| formula | symmetry | functional | E_form [eV/atom] |
|---|---|---|---|
| trigonal SrAl35SeN35 | P3m1, No. 156 | ML-DFT (r2SCAN) | -1.6 |
| orthorhombic GdSc2Cr4Se2O13 | Cmmm, No. 65 | ML-DFT (r2SCAN) | -2.5 |
| orthorhombic PbZn8Hg3S12 | Pma2, No. 28 | ML-r2SCANh | -0.8 |
| monoclinic ReRh2Pt2 | C2/m, No. 12 | ML-DFT (r2SCAN) | -0.1 |
| rhombohedral BiAsTe3 | R3m, No. 160 | ML-DFT (r2SCAN) | -0.1 |
| Ag4W7VF48 | P1 | ML-r2SCAN+D4 | -2.7 |
| cubic Ti6RhAu | Pm-3, No. 200 | ML-DFT (r2SCAN) | -0.4 |
| tetragonal PdAu7In4 | P4mm, No. 99 | ML-DFT (r2SCAN) | -0.2 |